Estimates, from a fitted model

ML-estimated polycrystalline bulk modulus [GPa]:
RbFeGe3H3O6 is 33.5
YHO2 is 103
Sr3ScZn is 21.8
Li5InSe4 is 33.9
P6Zn3Ge4S22 is 21.9
HIr is 262
Nd2W3O9.6N2.4 is 87